Machine-learning estimates, not calculations

At the ML-estimated HSE06 level, a nearest-neighbor pair of a chlorine atom at an interstitial site and a beryllium atom at an interstitial site in fluorite CeO2 shows a binding energy (positive if they attract) (between neutral defects) of 0.91 eV.
At the surrogate HSE06 level, boron in place of one hafnium atom next to tin on the hafnium site in monoclinic HfO2 shows a reaction energy gain for B_Hf(-1) + Sn_Hf(-2) → B_Hf–Sn_Hf(-3) of 0.54 eV.
At the ML-HSE06 level, a complex of one Mg atom in place of a host C atom and an extra O atom between lattice sites at nearest-neighbour separation in diamond shows an energy lowering upon pairing, Mg_C(-1) + O_i(0) → Mg_C–O_i(-1) of 2.94 eV.
According to ML-estimated HSE06, the Zr_Zn-H_i pair in InGaZnO4 (P2/m) (an ordered alloy) has a binding energy (positive if they attract) (between neutral defects) of -0.34 eV.
At the estimated HSE06 level, a complex of Sc substituting for Si and one Mo atom in place of a host C atom at nearest-neighbour separation in 4H-SiC shows a binding energy (positive if they attract) (Mo_C(0) + Sc_Si(-1) → Mo_C–Sc_Si(-1)) of 0.47 eV.
At the ML-estimated HSE06 level, the Zr_Ge-Be_i pair in rutile GeO2 shows a binding energy with the Fermi level at mid-gap of 0.17 eV.
At the ML-estimated HSE06 level, interstitial Cu next to interstitial Na in c-Si shows a binding energy (positive if they attract) (Cu_i(+1) + Na_i(+1) → Cu_i–Na_i(+2)) of -0.23 eV.
At the estimated HSE06 level, La replacing a W atom next to S in place of one Se atom in bulk 2H-WSe2 shows a binding energy associated with La_W(+1) + S_Se(0) → La_W–S_Se(+1) of 0.47 eV.
At the ML-estimated HSE06 level, the Si_Zn-Mn_i pair in zinc-blende ZnS shows a binding energy associated with Si_Zn(0) + Mn_i(0) → Si_Zn–Mn_i(0) of 1.02 eV.
At the surrogate HSE06 level, one Mn atom in an interstitial position immediately neighbouring substitutional Sn on the In site in bixbyite In2O3 (Ia-3) shows a complex binding energy, Sn_In(+1) + Mn_i(+1) → Sn_In–Mn_i(+2) of -0.31 eV.
At the ML-HSE06 level, the K_Sn-Si_O complex in litharge-type SnO shows a pair binding energy (K_Sn(-1) + Si_O(+4) + h⁺ → K_Sn–Si_O(+4)) of 2.2 eV.
According to ML-predicted HSE06, B on Zr's site next to In on Zr's site in monoclinic ZrO2 has a neutral-state association energy of 1.22 eV.
According to estimated HSE06, B on Si's site next to Lu on Ge's site in SiGe, ordered as zinc blende (the real alloy is random) has a fixed-charge binding energy (q = -2) of -0.1 eV.
According to ML-HSE06, Zr at a site normally held by B paired with the As vacancy at nearest-neighbour distance in cubic BAs has a pair binding energy (Zr_B(+1) + v_As(0) → Zr_B–v_As(+1)) of 1.92 eV.
At the surrogate HSE06 level, a vacancy on the N site beside Fe in place of one Si atom in β-Si3N4 shows an association energy for Fe_Si(+1) + v_N(+1) → Fe_Si–v_N(+2) of 2.32 eV.
According to ML-predicted HSE06, an Ag atom occupying a Zr site next to Mg replacing a Hf atom in HfZrO4 (Pc) (an ordered alloy) has a binding energy for Ag_Zr(-2) + Mg_Hf(-2) → Ag_Zr–Mg_Hf(-4) of -0.24 eV.
According to ML-HSE06, a complex of Cu at a B site and Si replacing a B atom in h-BN has a complex binding energy for total charge -1 of 2.23 eV.
According to ML-estimated HSE06, Br on the O site paired with Si on the La site in hexagonal La2O3 has a binding energy (positive if they attract) (Br_O(+1) + Si_La(-1) → Br_O–Si_La(0)) of 1.23 eV.
According to estimated HSE06, a nearest-neighbor pair of a W atom occupying an Al site and a Se atom occupying an O site in alpha-Al2O3 (R-3c) has a binding energy when E_F lies at mid-gap of 0.58 eV.
At the estimated HSE06 level, a complex of tellurium replacing a germanium atom and a copper interstitial in diamond-cubic Ge (Fd-3m) shows a binding energy for Te_Ge(+2) + Cu_i(+1) + 2 e⁻ → Te_Ge–Cu_i(+1) of 0.01 eV.
According to ML-estimated HSE06, the first-neighbour pair formed by an interstitial N atom and an interstitial Cu atom in α-quartz SiO2 has a complex binding energy, Cu_i(+2) + N_i(+1) → Cu_i–N_i(+3) of -1.8 eV.
At the ML-predicted HSE06 level, the Cd_Sn-Si_Sn complex in rutile SnO2 shows a reaction energy gain for Cd_Sn(0) + Si_Sn(+1) → Cd_Sn–Si_Sn(+1) of 0.9 eV.
According to ML-predicted HSE06, the Ta_Ga-V_O pair in β-Ga2O3 has a pair binding energy for a Fermi level at the host's own trapped hole's level of -1.37 eV.
According to ML-estimated HSE06, a complex of Cd at an Al site and Re replacing a La atom in rhombohedral LaAlO3 (R-3c) has a binding energy of the +4 complex of 0.37 eV.
According to ML-estimated HSE06, Ta occupying one Al site in the first coordination shell of Si occupying one Al site in w-AlN has a binding energy associated with Si_Al(+1) + Ta_Al(-2) → Si_Al–Ta_Al(-1) of 1.46 eV.
According to estimated HSE06, a complex of aluminum substituting for zinc and a fluorine interstitial in wurtzite ZnO has a pair binding energy at total charge +1 of 0.23 eV.
At the ML-estimated HSE06 level, a complex of the Sb-on-Ti substitution and the Cu interstitial at nearest-neighbour separation in anatase (TiO2) shows a complex binding energy with E_F at mid-gap of -0.25 eV.
At the estimated HSE06 level, Li at a Zn site next to a H_i interstitial in ZnTe (F-43m) shows a binding energy, neutral complex from neutral partners of 2.95 eV.
According to ML-HSE06, a complex of silver substituting for magnesium and phosphorus on the oxygen site in rock-salt MgO has a Fermi-level-dependent binding energy at the conduction band's bottom of 0.07 eV.
According to estimated HSE06, interstitial Cl in the first coordination shell of a single Cl interstitial in hexagonal GaN has a binding energy with pair and constituents neutral of 1.38 eV.
According to ML-HSE06, one Fe atom in place of a host Sr atom as a nearest neighbour of Sc on the Ti sublattice in tetragonal SrTiO3 (I4/mcm) has a neutral-state association energy of 1.32 eV.
According to ML-predicted HSE06, a nearest-neighbor pair of a Na atom at an interstitial site and a Zn vacancy in zinc-blende ZnSe has a binding energy (positive if they attract) (between neutral defects) of 2.66 eV.